Wherever a method is named below, the value is a machine-learned estimate of what it would give, not a calculation or measurement. Some random noise has been added.

The ML-r2SCAN data give the bulk-to-interface segregation energy for an extra B atom between lattice sites at the junction of VN (rock salt) and Si(110) (remark: an idealized interface) as -3.0 eV.
When an interstitial O atom in the first coordination shell of Ge occupying one N site in Si2N2O (Cmc21) is treated with ML-HSE06, the binding energy (cost of moving the two defects far apart, all species neutral) is 1.59 eV.
The neutral binding energy (referenced to the two isolated neutral defects, positive if pairing is favoured) for the nearest-neighbour pair of P occupying one O site and one Mg atom in place of a host Si atom in α-quartz SiO2, according to ML-HSE06, is 4.7 eV.
For the 1NN complex of the Ru interstitial with one Ni atom in place of a host Si atom in SiGe, ordered as zinc blende (the real alloy is random) (remark: all defects neutral), the pairwise binding energy expected from ML-HSE06 is about 1.60 eV.
Result for an extra Ni atom between lattice sites and an extra N atom between lattice sites on neighbouring sites in SiGe (F-43m), ML-HSE06 level, pair binding energy (energy of the isolated neutral defects minus that of the neutral pair): about 1.7 eV.
